Learned estimates of DFT results for real and hypothetical materials (not calculations).

- Hf2IrZn (P4/mmm): ML-r2SCAN interband imaginary permittivity ε″ at 1 eV 28.2
- Sr₁₀Ga₅Fe₅O₂₉ (Pmmn, no. 59): ML-r²SCAN+U interband imaginary permittivity ε″ at 1 eV 4.06
- PdCu2O4 (P4/ncc): ML-r2SCAN interband imaginary permittivity ε″ at 1 eV 8.4
- Ca₂PdGe₃Ga₄ (P4̄m2, no. 115): ML-r2SCAN interband imaginary permittivity ε″ at 1 eV 27.4
- NbZnGaBi (Pmmm): ML-r2SCAN interband imaginary permittivity ε″ at 1 eV 25.9
- HgSbAs (P3m1, no. 156): ML-r²SCAN+rVV10 interband imaginary permittivity ε″ at 1 eV 27.2
- Ag8CuBi2 (C2/m): ML-r2SCAN interband imaginary permittivity ε″ at 1 eV 48.3
- Zr₅Ir₄Pt (P4/mmm, no. 123): ML-r2SCAN interband imaginary permittivity ε″ at 1 eV 27.1